Approximate values from a learned model for known or invented materials (not simulated directly).

Q: What does ML-r²SCAN give for Nb3Hf on top of amorphous Al2O3 (remark: a learned potential made the glass)?
A: The unrelaxed work of separation is 3.20 J/m^2.

Q: What does ML-r²SCAN give for AuBe on top of amorphous SiO2 (remark: a learned potential made the glass)?
A: The unrelaxed work of separation is 1.13 J/m^2.

Task: estimate the ML-r²SCAN result for YMg on top of amorphous ZrO2, with 4.5 interfacial O atoms per nm² (remark: a learned potential made the glass).
Answer: unrelaxed work of separation 4.11 J/m^2

Q: What does ML-r²SCAN give for crystalline Zr3WN4 on top of amorphous Al2O3, with 4.5 interfacial O atoms per nm² (remark: a learned potential made the glass)?
A: The unrelaxed work of separation is 4.43 J/m^2.

Task: estimate the ML-r²SCAN result for MnMg on amorphous Al2O3 (remark: a learned potential made the glass).
Answer: unrelaxed work of separation 1.57 J/m^2

Task: estimate the ML-r²SCAN result for crystalline Ir3Zr on amorphous Al2O3 (remark: a learned potential made the glass).
Answer: unrelaxed work of separation 2.78 J/m^2

Task: estimate the ML-r²SCAN result for CuSc on top of amorphous Al2O3 (remark: a learned potential made the glass).
Answer: unrelaxed work of separation 3.64 J/m^2

Task: estimate the ML-r²SCAN result for Re3Cu on amorphous HfO2 (remark: a learned potential made the glass).
Answer: unrelaxed work of separation 2.04 J/m^2

Task: estimate the ML-r²SCAN result for IrZr on amorphous Al2O3 (remark: a learned potential made the glass).
Answer: unrelaxed work of separation 2.96 J/m^2

Q: What does ML-r²SCAN give for Ti3W on top of amorphous Al2O3 (remark: a learned potential made the glass)?
A: The unrelaxed work of separation is 3.76 J/m^2.

Task: estimate the ML-r²SCAN result for crystalline NbTaC2 on amorphous Al2O3 with 7 O/nm² between them (remark: a learned potential made the glass).
Answer: unrelaxed work of separation 1.72 J/m^2

Q: What does ML-r²SCAN give for Mo3La on top of amorphous ZrO2, with 4.5 interfacial O atoms per nm² (remark: a learned potential made the glass)?
A: The unrelaxed work of separation is 3.38 J/m^2.